Machine-learning estimates, not calculations

| Crystal | Space group | System | Functional | Remark | Result |
|---|---|---|---|---|---|
| ZrSiO4 | I4_1/amd | Cd_Si–Cl_i | surrogate HSE06 hybrid DFT | - | pairing energy (Cd_Si²⁻ + Cl_i⁺ → (Cd_Si-Cl_i)⁻, positive = bound) 1.57 eV |
| fluorite-type CaF2 | - | Sb hopping between interstitial positions, q = +1 | surrogate r2SCAN meta-GGA | - | migration barrier 1.11 eV |
| rutile TiO2 | P4_2/mnm | Cl_O–Ga_Ti | surrogate HSE06 hybrid DFT | shallow levels aren't counted | ε(0/2+) − E_v 0.51 eV |
| zinc-blende CdTe | - | Be_Cd–C_Cd | ML-estimated HSE06 hybrid DFT | - | pairing energy (Be_Cd⁰ + C_Cd²⁺ → (Be_Cd-C_Cd)²⁺, positive = bound) 0.08 eV |
| Si | Fd-3m | Ba migration by the interstitial mechanism, diamond-cubic, charge +2 | surrogate HSE06 hybrid DFT | - | migration barrier 1.37 eV |
| wurtzite BeO | P63mc | Mg on Be's site next to O on Be's site | ML-predicted HSE06 hybrid DFT | - | pairing energy (Mg_Be⁰ + O_Be⁻ → (Mg_Be-O_Be)⁻, positive = bound) 1.16 eV |
| diamond-cubic C | - | Zr hopping between interstitial positions, q = +2 | ML-predicted r2SCAN meta-GGA | - | migration barrier 2.82 eV |
| m-HfO2 | - | Fe_Hf–Re_Hf | ML-estimated HSE06 hybrid DFT | shallow levels aren't counted | ε(+/2+) − E_v 2.07 eV |